{"formula": "amorphous Ge24Ag11Se47S18", "xc": "ML-r2SCAN with HSE06's shift", "remark": "a learned potential made the glass; this method failed a lab check", "estimated Tauc gap [eV]": 1.35}
{"formula": "a-Ge6As7Se87", "xc": "ML-r2SCAN with HSE06's shift", "remark": "a learned potential made the glass; this method failed a lab check", "estimated Tauc gap [eV]": 1.55}
{"formula": "amorphous Si24Sb24Se43Te9", "xc": "ML-r2SCAN with HSE06's shift", "remark": "a learned potential made the glass; this method failed a lab check", "estimated Tauc gap [eV]": 1.24}
{"formula": "a-Al0.57Ba0.22Si0.14La0.07O1.026N0.289", "xc": "ML-r2SCAN with HSE06's shift", "remark": "a learned potential made the glass; this method failed a lab check", "estimated Tauc gap [eV]": 4.53}
{"formula": "a-(SiO2)0.84(SnO2)0.16", "xc": "ML-r2SCAN with HSE06's shift", "remark": "a learned potential made the glass; this method failed a lab check", "estimated Tauc gap [eV]": 4.97}
{"formula": "a-(La2O3)0.55(TiO2)0.45", "xc": "ML-r2SCAN with HSE06's shift", "remark": "a learned potential made the glass; this method failed a lab check", "estimated Tauc gap [eV]": 4.69}
{"formula": "a-(Ta2O5)0.56(B2O3)0.44", "xc": "ML-r2SCAN with HSE06's shift", "remark": "a learned potential made the glass; this method failed a lab check", "estimated Tauc gap [eV]": 4.89}
{"formula": "a-Al30Te6Se64", "xc": "ML-r2SCAN with HSE06's shift", "remark": "a learned potential made the glass; this method failed a lab check", "estimated Tauc gap [eV]": 1.74}
{"formula": "a-Ge7Sb36Te51S6", "xc": "ML-r2SCAN with HSE06's shift", "remark": "a learned potential made the glass; this method failed a lab check", "estimated Tauc gap [eV]": 0.69}
{"formula": "amorphous Hf66Sn24In6La4 oxide", "xc": "ML-r2SCAN with HSE06's shift", "remark": "a learned potential made the glass; this method failed a lab check", "estimated Tauc gap [eV]": 4.33}
{"formula": "a-(ZnO)0.788(Ga2O3)0.127(Ta2O5)0.085", "xc": "ML-r2SCAN with HSE06's shift", "remark": "a learned potential made the glass; this method failed a lab check", "estimated Tauc gap [eV]": 3.33}
{"formula": "a-Ge12Si6Te82", "xc": "ML-r2SCAN with HSE06's shift", "remark": "a learned potential made the glass; this method failed a lab check", "estimated Tauc gap [eV]": 0.63}
{"formula": "a-Hf0.94Al0.06O1.609N0.24", "xc": "ML-r2SCAN with HSE06's shift", "remark": "a learned potential made the glass; this method failed a lab check", "estimated Tauc gap [eV]": 4.25}
{"formula": "amorphous Ti60W22Hf18 oxide", "xc": "ML-r2SCAN with HSE06's shift", "remark": "a learned potential made the glass; this method failed a lab check", "estimated Tauc gap [eV]": 4.01}
{"formula": "amorphous La61Ti20Si19 oxide", "xc": "ML-r2SCAN with HSE06's shift", "remark": "a learned potential made the glass; this method failed a lab check", "estimated Tauc gap [eV]": 4.76}
{"formula": "a-Ge33Te14Se53", "xc": "ML-r2SCAN with HSE06's shift", "remark": "a learned potential made the glass; this method failed a lab check", "estimated Tauc gap [eV]": 1.17}